# ML estimates for possibly hypothetical materials

At the ML-HSE06 hybrid DFT level, Ac2InN3 [#63] shows a predicted bandgap of 1.28 eV.
According to ML-r2SCAN meta-GGA, Y2NiIr [#11] has a bulk modulus K of 100 GPa.
At the ML-r2SCAN meta-GGA level, LaRuC2 [#191] shows a bulk modulus K of 177 GPa.
According to ML-r2SCAN meta-GGA, AlZn3W [#136] has an enthalpy of formation of 0.04 eV atom⁻¹.
At the ML-r2SCAN meta-GGA level, NbIr3 on α-Ga2O3(0001) shows a specific interface energy γi of 2.00 J/m^2.
At the ML-r2SCAN+rVV10 with HSE06 band edges level, Mg2GeO4(110) on top of LaOS(201) shows a valence band offset ΔEv (positive if lower in LaOS) of -3.25 eV.
According to an ML model of a learned potential, a-Ta0.4Si0.27Y0.18Al0.15O2.04 has a mass density (ρ) of 5.11 g/cm³.
At the ML-r2SCAN meta-GGA level, LuHfNO [#227] shows a shear modulus G of 119 GPa.
According to ML-r2SCAN+rVV10, the (01-15) surface of GeO [R3m] has an E_surf of 0.41 J/m^2.
At the ML-r2SCAN with HSE06 band edges level, a vanadium interstitial in YVO4 [#15] (remark: further charges may be stable) shows an acceptor ionization energy (0/-1) of 3.74 eV.
According to ML-r2SCAN meta-GGA, H in Co at 400 K has a Gibbs free energy of grain boundary segregation of -0.25 eV.
At the ML-r2SCAN meta-GGA level, ordered BeTe0.5S2.5 [#15] (remark: without LO-TO splitting) shows a top zone-centre optical mode of 696 cm⁻¹.
At the ML-r2SCAN+rVV10 level, RbBN6H3F5 [#65] shows a hole effective mass mp* of 6.4 m_e.
According to ML-r2SCAN with HSE06 band edges, a missing O atom (v_O) in MnTi2O6 [#58] (at the allowed chemical potentials that minimize its formation energy) (remark: further charges may be stable) has an E_form (EF at midgap) of 0.29 eV.
At the ML-r2SCAN+rVV10 level, a-Te0.63Se0.32As0.05 (remark: a learned potential made the glass) shows a Young's modulus E of 17.5 GPa.
At the ML-HSE06 hybrid DFT level, a-Si0.93Mg0.07Ox (remark: a learned potential made the glass) shows a predicted band gap including tail states of 6.00 eV.
According to ML-r2SCAN meta-GGA, the Li2AgSbS4 (101) surface [#121] (from the bulk band edges) has an ionization potential (IP) of 5.70 eV.
According to ML-HSE06 with spin–orbit coupling, the AlAsSb (56.25% Sb)–AlSb heterointerface, strained to InAs (110) (remark: this method failed a lab check) has a conduction band offset ΔEc (positive if lower in AlAs0.4375Sb0.5625) of 0.12 eV.
According to ML-r2SCAN meta-GGA, Zn3Cr3Rh2Au12 [#166] has a plasma frequency ωp of 3.47 eV.
According to ML-r2SCAN+rVV10, a-Ti0.46Ta0.36Al0.09Zr0.09O2.13 (remark: a learned potential made the glass) has a mass density (ρ) of 5.66 g/cm³.
According to ML-r2SCAN meta-GGA, Sr3SnSe3Te [#160] has an ion-clamped dielectric constant (r²SCAN) of 7.69.
According to ML-HSE06 hybrid DFT, Ra2ScTaO6 [#70] has a predicted bandgap of 4.57 eV.
At the ML-r2SCAN meta-GGA level, MnGa2Si3 [#115] shows a bulk modulus K of 102 GPa.
At the ML-r2SCAN+rVV10 with HSE06 band edges level, monolayer PtSe2 on Ti(0001) (remark: this method failed a lab check) shows an n-type Schottky barrier height of 1.52 eV.
At the ML-r2SCAN meta-GGA level, Sr5La2Ta2Nb2Cd2O20 [#1] shows a static dielectric constant ε0 of 36.6.
At the ML-r2SCAN meta-GGA level, TiNi12In3 [#123] shows a plasma frequency ωp of 2.78 eV.
According to ML-HSE06 hybrid DFT, the Ag2FeAlS4 (010) surface [#31] (from the bulk band edges) has an ionization potential (IP) of 6.39 eV.
At the ML-r2SCAN+U level, Ba7SrFe4Ni4O24 [#10] shows a shear modulus G of 66 GPa.
According to ML-r2SCAN meta-GGA, K2AlIrO6 [#12] (remark: without LO-TO splitting) has a top zone-centre optical mode of 818 cm⁻¹.
According to ML-HSE06 with spin–orbit coupling, Al0.25Ga0.75P/Al0.375Ga0.625P0.6875Sb0.3125 on In0.0625Ga0.9375P(001) (remark: this method failed a lab check) has a valence band offset ΔEv (positive if lower in Al0.375Ga0.625P0.6875Sb0.3125) of -0.93 eV.
At the ML-r2SCAN meta-GGA level, Au7IrSi2 [#139] shows a plasma frequency ωp of 5.57 eV.
According to ML-r2SCAN+rVV10 with HSE06 band edges, LaScO3(100) on top of GaAs(100) has a valence band offset ΔEv (positive if lower in GaAs) of -3.37 eV.